Surrogate-model predictions for materials that may not exist

Crystal, Space group, Method, Density [g/cm³]
tetragonal Ti4MoNi, P4/mmm, ML-r2SCAN, 6.19